Learned estimates of DFT results for real and hypothetical materials (not simulated directly):

When Al3Ba on amorphous ZrO2 is calculated with ML-r²SCAN (remark: a learned potential made the glass), the unrelaxed work of separation is 1.8 J/m².

When the La₃Ta–ZrO₂ interface is calculated with ML-r²SCAN (remark: a learned potential made the glass), the unrelaxed work of separation is 3.7 J/m².

When largely disordered CaOs on amorphous Al2O3 is calculated with ML-r²SCAN (remark: a learned potential made the glass), the unrelaxed work of separation is 3.6 J/m².

When the Ni₃Al–ZrO₂ interface is calculated with ML-r²SCAN (remark: a learned potential made the glass), the unrelaxed work of separation is 2.0 J/m².

When the crystalline NiC–HfSiO₄ interface is calculated with ML-r²SCAN (remark: a learned potential made the glass), the unrelaxed work of separation is 0.9 J/m².

We ran ML-r²SCAN on the Tl₃Co–Al₂O₃ interface (remark: a learned potential made the glass) and found that its unrelaxed work of separation is 0.3 J/m².

We ran ML-r²SCAN on the Pb₃W–ZrO₂ interface (remark: a learned potential made the glass) and found that its unrelaxed work of separation is 0.3 J/m².

When the V₃Ni–ZrO₂ interface is calculated with ML-r²SCAN (remark: a learned potential made the glass), the unrelaxed work of separation is 3.4 J/m².